compound & symmetry & system & theory & remark & result \\
\hline
PdCuO$_2$ & No. 74 & - & ML-r2SCAN+U & - & shear elastic modulus 36.5 GPa \\
Be7CuW8O32 & P21/c & Cr on W's site & ML-r2SCAN with HSE06 band edges & further charges may be stable & E(0/-) - E$_{VBM}$ 2.00 eV \\